Formula, Space group, Theory, Highest plasma frequency [eV]
intermetallic Ce5Rh4, Pnma, ML-DFT-r2SCAN, 1.68